# ML estimates for real and hypothetical materials (not simulated directly)

[ML-DFT-r2SCAN] amorphous Si74Sr26 oxide (remark: a learned potential made the glass): predicted bandgap with tail states = 4.32 eV
[ML-DFT-r2SCAN] TaTcNiPt intermetallic [P4mm, #99]: plasma energy = 4.55 eV
[ML-r2SCAN+rVV10 with HSE06 band edges] monolayer GaS on VSe2 (remark: this method failed a lab check): Schottky barrier to the conduction band = 1.58 eV
[ML-r2SCAN+rVV10] a-AlBSiSrOx (Al:B:Si:Sr = 51:24:21:4) (remark: a learned potential made the glass): mass density ρ_m = 2.67 g/cc
[ML-DFT-r2SCAN] interface between Mo3Pt and a-HfO2 (remark: a learned potential made the glass): rigid work of separation = 2.70 J/m2
[ML-DFT-r2SCAN] K2VPN4 [I-4]: predicted band-gap energy = 1.80 eV
[ML-r2SCAN with HSE06 band edges] Cu2TiSe3 (copper titanium selenide) [C2/m, #12], tantalum-for-titanium substitution (remark: further charges may be stable): (1+/0) CTL above the VBM = 0.68 eV
[ML-r2SCAN+rVV10] cubic ScAl3(110)/hexagonal CuScO2(10-10) (remark: this method failed a lab check): W_sep = 1.53 J/m2
[ML-r2SCAN+rVV10 with HSE06 band edges] Pb(OH)Cl [C2/m], F on O's site, in the growth that favours it most (remark: further charges may be stable): defect formation enthalpy with the Fermi energy at midgap = 0.97 eV
[ML-r2SCAN with HSE06 band edges] ZnTaO3F [P-1, #2], sulfur-for-fluorine substitution (remark: further charges may be stable): (0/1-) CTL above the VBM = 2.74 eV
[ML-DFT-r2SCAN] FeV15Si8O56 [R3, #146]: hole effective mass = 11.7 m0
[ML-r2SCAN with HSE06 band edges] Zr3GeO8 [I-42m, #121], erbium-for-zirconium substitution, in the growth regime where the defect forms most readily (remark: further charges may be stable): defect formation enthalpy with the Fermi energy at midgap = -0.36 eV
[ML-r2SCAN with HSE06 band edges] BaSb2O6 [P-31m], Ag on Sb's site, in the growth that favours it most (remark: further charges may be stable): defect formation enthalpy with the Fermi energy at midgap = 4.49 eV
[ML-r2SCAN+rVV10 with HSE06 band edges] R-3m PdCoO2(01-12) on P21/c Ba2Bi2O5(10-1) (remark: this method failed a lab check): Schottky barrier to the conduction band = 1.10 eV
[ML-DFT-r2SCAN] LaBi2O4Br [P4/mmm, #123]: hole effective mass = 1.17 m0
[ML-DFT-r2SCAN] La3Hf2Zn12Ge18 [P3m1]: bulk resistivity at room temperature = 73 μΩ·cm